Ga2CS [I-42d] by ML-r2SCAN -> mean lattice thermal conductivity with one isotope of each element at 300 K by the Boltzmann equation in r2SCAN 30.2 W/(m K)
Ba5AgSi2 [F-43m] by ML-r2SCAN -> mean linear thermal expansion at 300 K 17.5 ppm/K
Ta18Al4C2N3 [P4mm] by ML-r2SCAN -> bulk modulus 228 GPa
Ca12Hf2Ti6Bi6N11 [P-42m] by ML-r²SCAN+rVV10 -> formation energy -1.37 eV per atom
ZrPt3 on Ge(001) by ML-r2SCAN -> interface energy 0.76 J/m²
indium antimonate (InSbO4) [P2/c], paired In-on-Sb and Sb-on-In antisites, charge: 0 by ML-r2SCAN -> energy to exchange two nearby atoms 1.57 eV
amorphous Ir75La25 oxynitride with 41% N by ML-r²SCAN+rVV10 (remark: a learned potential made the glass) -> density 9.26 g/cm³
BaZn3O4 [P-62c] by ML-r2SCAN -> electronic permittivity 4.12
Ca3Zr2O7 [I4/mmm] by ML-r²SCANh (remark: without LO-TO splitting) -> highest zone-center phonon frequency 740 cm⁻¹
glassy SnO2–In2O3–Al2O3 (68.4 mol% SnO2, 25.7 mol% In2O3, 5.9 mol% Al2O3) by ML-r2SCAN (remark: a learned potential made the glass) -> static dielectric constant 14.9
glassy Si0.67Y0.33O0.92N0.61 by ML-r2SCAN (remark: a learned potential made the glass) -> formation energy -2.41 eV/atom
RbKLi4Se2S [P4/nmm] by ML-HSEsol -> estimated band gap 3.62 eV